Values estimated by a neural network.

- trigonal Si3N4(10-10)/rhombohedral TiNb3O6(10-11) interface: ML-r2SCAN+rVV10 shortest film–substrate distance 1.7 Å
- BaS5Sn2 [I-42d, no. 122]: ML-r2SCAN tensile modulus 39 GPa
- Ba3Pt4Si4 [Immm, no. 71]: ML-r2SCAN spin-orbit-corrected formation energy per atom -0.9 eV/atom
- CaN4 [I41/amd, no. 141], neutral N vacancy: ML-r2SCAN total magnetic moment change ΔM upon vacancy formation 0.96 μB